Predictions of a model fitted to DFT for materials that may not exist (not simulated directly).

When Ti17VGe8C (P-3) is calculated with ML-r2SCAN, the bulk elastic modulus is 140 GPa.

We ran ML-PBEsol on the hafnium tungsten nitride Hf3WN4 (#221) and found that its bulk elastic modulus is 313 GPa.

We ran ML-r2SCAN on Be2CdHg2Ge2Te7 (P-1) and found that its bulk elastic modulus is 33.5 GPa.

When the magnesium molybdenum oxide MgMoO3 (#9) is calculated with ML-r²SCAN+U, the bulk elastic modulus is 183 GPa.